Surrogate-model predictions

IrGe(101) (Pnma)/Nb4N5(100) (I4/m) interface / surrogate r2SCAN+rVV10 / work of separation 2.2 J/m²
W(110) (Im-3m)/Ca4As2O(001) (I4/mmm) interface / surrogate r2SCAN+rVV10 (remark: this method failed a lab check: work of separation) / work of separation 1.5 J/m²
ZrH2(101) (I4/mmm)/NiSi(011) (Pnma) interface / surrogate r2SCAN+rVV10 / work of separation 2.4 J/m²
Cd(0001) on CdF2(111) (fluorite structure) / surrogate r2SCAN+rVV10 (remark: this method failed a lab check: a work of adhesion's change between two substrates) / work of separation 0.6 J/m²
Ag(110) (Fm-3m)/VB2(10-12) (P6/mmm) interface / surrogate r2SCAN+rVV10 / work of separation 2.6 J/m²
Fd-3m Ti2C(110) on Pa-3 PdAs2(110) / surrogate r2SCAN+rVV10 / work of separation 4.4 J/m²
PdGe(101) (Pnma)/NiFe2O4(100) (Imma) [spinel (110)] interface / surrogate r2SCAN+rVV10 (remark: this method failed a lab check: work of separation) / work of separation 1.6 J/m²
SrF2(111) (Fm-3m)/ZnAl2S4(111) (Fd-3m) interface / surrogate r2SCAN+rVV10 / work of separation 0.9 J/m²
Pd(111) (Fm-3m)/Fe3Al2Si4(021) (Cmcm) interface / surrogate r2SCAN+rVV10 / work of separation 4.5 J/m²
LaCu2(0001) (P6/mmm)/Ba2OTe(001) (P4/nmm) interface / surrogate r2SCAN+rVV10 (remark: this method failed a lab check: work of separation) / work of separation 0.7 J/m²
RuB2(001) (Pmmn)/FeAl3Si2(110) (Pbcn) interface / surrogate r2SCAN+rVV10 / work of separation 3.7 J/m²
R-3m PdCoO2(01-15) on R-3 NaBiO3(0001) / surrogate r2SCAN+rVV10 (remark: this method failed a lab check: work of separation) / work of separation 1.5 J/m²
interface between Pd(001) and N-terminated Ta2N(0001) / surrogate r2SCAN+rVV10 (remark: this method has passed no lab check, and failed one on pairs that react) / work of separation 2.7 J/m²
P-3m1 MgBr2(0001) on I4mm Pb2ZrTiO6(100) [perovskite (110)] / surrogate r2SCAN+rVV10 / work of separation 0.3 J/m²
interface between AgMg(110) and AlN(11−20) / surrogate r2SCAN+rVV10 (remark: this method failed its lab check) / work of separation 1.3 J/m²
AlSb(111)B (F-43m)/BaSe3(100) (P-421m) interface / surrogate r2SCAN+rVV10 / work of separation 1.1 J/m²
PtSn(10-10) (P63/mmc)/Sb2Te2Se(0001) (R-3m) interface / surrogate r2SCAN+rVV10 (remark: this method failed a lab check: work of separation) / work of separation 0.4 J/m²
P63/mmc Dy(0001) on I4/mmm NbPd3(101) / surrogate r2SCAN+rVV10 / work of separation 3.9 J/m²
Sn2S3(101) (Pnma)/Si(110) (Fd-3m) interface / surrogate r2SCAN+rVV10 / work of separation 0.9 J/m²
Nb3Sn(110) (Pm-3n)/Lu(0001) (P63/mmc) interface / surrogate r2SCAN+rVV10 / work of separation 3.3 J/m²
Be(0001) (P63/mmc)/Co2Al9(101) (P21/c) interface / surrogate r2SCAN+rVV10 / work of separation 2.8 J/m²
I4/mmm NbGa3(101) on Pnma CaTiO3(010) / surrogate r2SCAN+rVV10 (remark: this method failed a lab check: work of separation) / work of separation 1.1 J/m²
Pt2B(0001) (P63/mmc)/Ti2O3(0001) (R-3c) interface / surrogate r2SCAN+rVV10 / work of separation 2.8 J/m²
Ti2InN(10-10) (P63/mmc)/GdVO4(100) (I41/amd) interface / surrogate r2SCAN+rVV10 (remark: this method failed a lab check: work of separation) / work of separation 1 J/m²
Pm-3m LaPb3(110) on Pnma Ni2Si(100) / surrogate r2SCAN+rVV10 / work of separation 2.4 J/m²
TaO2(100) (P42/mnm)/CoSi2(111) (Fm-3m) interface / surrogate r2SCAN+rVV10 / work of separation 1.4 J/m²
C2/m Nb2Se(001) on Fm-3m TbN(100) / surrogate r2SCAN+rVV10 (remark: this method failed a lab check: work of separation) / work of separation 1.5 J/m²
V3Sb(111) (Pm-3n)/HfGeO4(112) (I41/a) interface / surrogate r2SCAN+rVV10 (remark: this method failed a lab check: work of separation) / work of separation 3 J/m²
Rh(111) (Fm-3m)/LaSn3(110) (Pm-3m) interface / surrogate r2SCAN+rVV10 / work of separation 3.2 J/m²
LiI(110) (Fm-3m)/Na2HgO2(110) (I4/mmm) interface / surrogate r2SCAN+rVV10 / work of separation 0.4 J/m²
In(101) (I4/mmm)/PdTe(10-10) (P63/mmc) interface / surrogate r2SCAN+rVV10 / work of separation 1.1 J/m²
Fm-3m K2Te(110) on P42/mnm CoF2(100) / surrogate r2SCAN+rVV10 / work of separation 0.7 J/m²